Learned estimates of DFT results for materials that may not exist

| formula | functional | remark | static dielectric constant |
|---|---|---|---|
| glassy BaSiO<sub>x</sub> (Ba:Si = 68:32) | ML-r2SCAN | a learned potential made the glass | 13.7 |
| glassy SrAlO<sub>x</sub> (Sr:Al = 68:32) | ML-r2SCAN | a learned potential made the glass | 12.2 |
| glassy Hf-Zn-Zr-Si-O-N (cation ratio Hf:Zn:Zr:Si = 76:13:7:4, N/(N+O) = 0.55) | ML-r2SCAN | a learned potential made the glass | 24.3 |
| glassy Si–Sb–Se (14 at.% Si, 49 at.% Sb and 37 at.% Se) | ML-r2SCAN | a learned potential made the glass | 21.8 |
| glassy HfTaBaO<sub>x</sub> (Hf:Ta:Ba = 44:36:20) | ML-r2SCAN | a learned potential made the glass | 16.7 |
| glassy TiAlPO<sub>x</sub> (Ti:Al:P = 44:32:24) | ML-r2SCAN | a learned potential made the glass | 11.6 |
| glassy lanthanum hafnium oxide (Hf/(La+Hf) = 0.21) | ML-r2SCAN | a learned potential made the glass | 25.3 |
| glassy Y-Hf-Si-O-N (cation ratio Y:Hf:Si = 82:10:8, N/(N+O) = 0.5) | ML-r2SCAN | a learned potential made the glass | 20.8 |
| glassy Si:H (26 at.% H, 2.107 g/cc) | ML-r2SCAN | a learned potential made the glass | 13.1 |
| glassy Al-Mg-O-N (cation ratio Al:Mg = 89:11, N/(N+O) = 0.15) | ML-r2SCAN | a learned potential made the glass | 8.9 |
| amorphous Mg59P26Al15 oxide | ML-r2SCAN | a learned potential made the glass | 7.9 |
| glassy TaAlYO<sub>x</sub> (Ta:Al:Y = 53:35:12) | ML-r2SCAN | a learned potential made the glass | 14.5 |
| glassy WSnAlO<sub>x</sub> (W:Sn:Al = 49:42:9) | ML-r2SCAN | a learned potential made the glass | 11.1 |
| amorphous Si57Lu43 oxide | ML-r2SCAN | a learned potential made the glass | 8.1 |
| amorphous Hf64Si32Zr4 oxide | ML-r2SCAN | a learned potential made the glass | 12.8 |
| glassy SnZnZrO<sub>x</sub> (Sn:Zn:Zr = 48:31:21) | ML-r2SCAN | a learned potential made the glass | 16.3 |
| glassy AlSiLaO<sub>x</sub> (Al:Si:La = 53:26:21) | ML-r2SCAN | a learned potential made the glass | 10.4 |
| glassy Hf-Zr-Te-O-N (cation ratio Hf:Zr:Te = 86:7:7, N/(N+O) = 0.14) | ML-r2SCAN | a learned potential made the glass | 21.2 |
| amorphous Ti51Si28Hf21 oxide | ML-r2SCAN | a learned potential made the glass | 15.2 |
| amorphous Zr63Y37 oxide | ML-r2SCAN | a learned potential made the glass | 22.1 |
| amorphous Hf63Al37 oxynitride with 34% N | ML-r2SCAN | a learned potential made the glass | 18.2 |
| glassy BLaSiO<sub>x</sub> (B:La:Si = 67:30:3) | ML-r2SCAN | a learned potential made the glass | 10.3 |
| glassy Hf-W-O-N (cation ratio Hf:W = 59:41, N/(N+O) = 0.6) | ML-r2SCAN | a learned potential made the glass | 23.1 |
| glassy SnInHfO<sub>x</sub> (Sn:In:Hf = 53:27:20) | ML-r2SCAN | a learned potential made the glass | 15.9 |
| glassy Sn–Se–S (7 at.% Sn, 18 at.% Se and 75 at.% S) | ML-r2SCAN | a learned potential made the glass | 5.98 |
| amorphous Si68B17Al8Ca7 oxynitride with 42% N | ML-r2SCAN | a learned potential made the glass | 6.41 |
| glassy Y-Hf-O-N (cation ratio Y:Hf = 86:14, N/(N+O) = 0.5) | ML-r2SCAN | a learned potential made the glass | 21.3 |
| glassy HfMgGaO<sub>x</sub> (Hf:Mg:Ga = 49:28:23) | ML-r2SCAN | a learned potential made the glass | 15.3 |
| glassy TaWO<sub>x</sub> (Ta:W = 55:45) | ML-r2SCAN | a learned potential made the glass | 15.2 |
| glassy SiPTiO<sub>x</sub> (Si:P:Ti = 54:29:17) | ML-r2SCAN | a learned potential made the glass | 5.48 |
| amorphous In52Sb24La12Zn12 oxide | ML-r2SCAN | a learned potential made the glass | 16.4 |
| amorphous Si80Nb20 oxynitride with 19% N | ML-r2SCAN | a learned potential made the glass | 6.60 |